Within ML-r²SCAN, Zr₂Fe₃P₅ (Ibam) is found to have an elastic constant (C11) of 262 GPa.
Ba₂Ni₆BiAs (R3̄m) was studied in ML-r²SCAN, where its elastic constant (C11) equals 129 GPa.
Mg₂Pd₄Pt₂B (P3̄1m) was studied in ML-r²SCAN, where its elastic constant (C11) equals 242 GPa.
Ta3CrSi3P6O29 (Cmc21) was studied in ML-r²SCAN+U, where its elastic constant (C11) equals 197 GPa.
Mg₂AlN (R3̄m) was studied in ML-r²SCAN, where its elastic constant (C11) equals 188 GPa.
NaCl-type thulium phosphide was studied in ML-r²SCAN, where its elastic constant (C11) equals 228 GPa.
Within ML-r²SCAN, Lu2CuRhAg4 (Amm2) is found to have an elastic constant (C11) of 145 GPa.
Within ML-r²SCAN, PaNbV2O10 (P-3) is found to have an elastic constant (C11) of 73 GPa.
Within ML-r²SCAN, LaAuIn (Pnma) is found to have an elastic constant (C11) of 112 GPa.
Ti2Mn2CoRhP2 (P-4m2) was studied in ML-r²SCAN, where its elastic constant (C11) equals 383 GPa.
Within ML-r²SCAN, BaSn₂O₅ (P4/mmm) is found to have an elastic constant (C11) of 284 GPa.
Ba₄Ca₃La₉Au₄ (Pc) was studied in ML-r²SCAN, where its elastic constant (C11) equals 40 GPa.
Within ML-r²SCAN, Y₄MgCu₃ (Pmmm) is found to have an elastic constant (C11) of 103 GPa.
Pt₂VAl (P4/mmm) was studied in ML-r²SCAN, where its elastic constant (C11) equals 354 GPa.
Within ML-r²SCAN, NiRuCu₂ (P4/mmm) is found to have an elastic constant (C11) of 309 GPa.
Within ML-r²SCAN, Sr3Pd4Ga4 (I-43m) is found to have an elastic constant (C11) of 110 GPa.
Within ML-r²SCAN, Co₆Si₂Pt₇ (Cmm2) is found to have an elastic constant (C11) of 346 GPa.
Within ML-r²SCAN, AgTe₂ (Pa3̄) is found to have an elastic constant (C11) of 70 GPa.
Within ML-r²SCAN, Cs₄NiPtAs₄ (C2/m) is found to have an elastic constant (C11) of 39 GPa.
Within ML-r²SCAN, Cu₄AgSi (C2/m) is found to have an elastic constant (C11) of 197 GPa.
LuCuSb₂ (P4/nmm) was studied in ML-r²SCAN, where its elastic constant (C11) equals 124 GPa.
TiCoAl (P6₃/mmc) was studied in ML-r²SCAN, where its elastic constant (C11) equals 280 GPa.
Within ML-r²SCAN, Ca2Ru2B2O (C2/m) is found to have an elastic constant (C11) of 216 GPa.
Within ML-r²SCAN, Ba₄Zn₃Zr (Pmm2) is found to have an elastic constant (C11) of 36 GPa.